crystal  space group  case  functional  remark  result
BaPtO2 (111) surface  P2_1/c, no. 14  -  ML-DFT-r2SCAN  -  surface energy γ 0.87 J/m2
ZrZn4O6  Pnnm, no. 58  temperature: 300  ML-DFT-r2SCAN  -  direction-averaged phonon thermal conductivity of the isotopically pure crystal at room temperature from the Boltzmann transport equation with r2SCAN 3.8 W/mK
amorphous N53B30Al12Ca5 oxide  -  -  ML-r2SCAN+rVV10  a learned potential made the glass  energy of formation ΔE_f -1.86 eV per atom
Ba2CdP2 (100) surface  Ibam, no. 72  -  ML-DFT-r2SCAN  -  ionization potential (IP) 2.79 eV
P63/mmc Sr(10-10) on Fm-3m BaTe(100)  -  -  ML-r2SCAN+rVV10 with HSE06 band edges  this method failed a lab check  n-type barrier height 0.03 eV
Ba3SnO4  Pmn2_1, no. 31  Sn–Ba antisite pair, charge: 0  ML-DFT-r2SCAN  -  antisite pair formation energy (nearby sites) 2.21 eV
melt-quenched amorphous silicon phosphorus lanthanum oxide (Si0.53P0.24La0.23O2.005)  -  -  ML-DFT-r2SCAN  a learned potential made the glass  static dielectric constant 7.5
InGaAs2–a-Zr2Nb2O9 interface  -  -  ML-r2SCAN with hybrid band edges  a learned potential made the glass; this method failed a lab check  conduction-edge offset (Zr2Nb2O9 relative to InGaAs2) 1.74 eV
OsO2 on Si(001), with segregated La  -  -  ML-DFT-r2SCAN  -  interfacial energy per unit area (γ_int) -3.63 J/m2
NiSiZr  Pca2_1, no. 29  -  ML-DFT-HSE06  -  predicted band gap 0.00 eV
LuBi3O6  R-3, no. 148  F dopant on an O site (FO)  ML-r2SCAN with HSE06 band edges  further charges may be stable  ε(+/0) − E_v 2.81 eV
Sr3Pt3Cu  C2/m, no. 12  -  ML-DFT-r2SCAN  -  ρ(300 K) 24.4 μΩ-cm